Rough figures, taken from calculations and perturbed at random

β-Ga2O3, complex of indium on the gallium site and a S_O substitution
functional: approximate HSE06
charge-conserving binding energy for In_Ga(0) + S_O(0) → In_Ga–S_O(0): -0.45 eV

MgO (space group Fm-3m), boron migration by the interstitial mechanism, rock-salt, charge -1, unpaired electrons: 2
functional: approximate r2SCAN
energy barrier for diffusion (excluding formation) (in all three dimensions): 3.08 eV

HfZrO4 (space group Pc), nearest-neighbour pair of La at a site normally held by Zr and Y at a site normally held by Hf, an ordered alloy
functional: approximate HSE06
remark: the host may rearrange around La_Zr–Y_Hf(+2); the host may rearrange around La_Zr–Y_Hf(+1)
transition level for +2/+1 relative to the VBM: 0.42 eV

Ag, He atom at an interstitial site, fcc
functional: approximate r2SCAN
migration barrier (in all three dimensions): 0.32 eV

4H-SiC, S on C's site next to Ti on Si's site
functional: approximate HSE06
+2/+1 level, VBM-referenced: 2.22 eV

InGaAs2 (space group P-4m2), Si migration by the interstitial mechanism, ordered zinc-blende, charge +2
functional: approximate r2SCAN
energy barrier for diffusion (excluding formation) (within the (0 0 1) plane): 0.33 eV

zinc-blende GaSb, H interstitial, q = +1
functional: approximate r2SCAN
diffusion barrier (in all three dimensions): 0.71 eV

TiO2, mobile interstitial Sb in charge state +5, rutile
functional: approximate r2SCAN
remark: r2SCAN's barrier changed by -0.58 eV from the smaller supercell to the larger, so it may not be converged in the cell's size
migration barrier (within the (0 0 1) plane): 1.67 eV

α-quartz SiO2, B on the Si site next to P on the Si site
functional: approximate HSE06
defect-pair binding energy for B_Si(0) + P_Si(+1) → B_Si–P_Si(+1): 0.07 eV

HfO2, As on interstitial sites [-1], monoclinic
functional: approximate r2SCAN
diffusion barrier (within the (1 0 0) plane): 1.7 eV

diamond (C), S on C's site
functional: approximate HSE06
+2/+1 charge-state transition energy above the VBM: 2.48 eV

wurtzite GaN (space group P63mc), Ca at a Ga site paired with a Fe atom occupying a Ga site
functional: approximate HSE06
binding energy at E_F = mid-gap: -0.13 eV

zinc-blende ZnS, H at an interstitial site paired with the V_S defect at nearest-neighbour distance
functional: approximate HSE06
transition level above valence band (+3/+1): 0.44 eV

fcc Cu, Pd substituting Cu and migrating via a Cu vacancy
functional: approximate r2SCAN
migration enthalpy (in all three dimensions): 1.18 eV

θ-Al2O3, complex of substitutional F on the O site and the H interstitial at nearest-neighbour separation
functional: approximate HSE06
binding energy for E_F pinned at mid-gap: -0.57 eV

zinc-blende CdTe (space group F-43m), vacant tellurium site beside substitutional indium on the cadmium sublattice
functional: approximate HSE06
charge-neutral pair binding energy: 0.96 eV